Properties predicted by machine learning (not first-principles results).

Compound & Theory & Remark & Work of separation [J/m²] \\
\hline
bilayer AlTe & ML-r2SCAN+rVV10 & this method failed a lab check & 0.215 \\
NbRuS$_4$ (2L) & ML-r2SCAN+rVV10 & this method failed a lab check & 0.373 \\